ML-r2SCAN predicts that the HfSiO4/Re3Si interface (remark: a learned potential made the glass) has a work per unit area to separate the interface without relaxation of 0.9 J m⁻².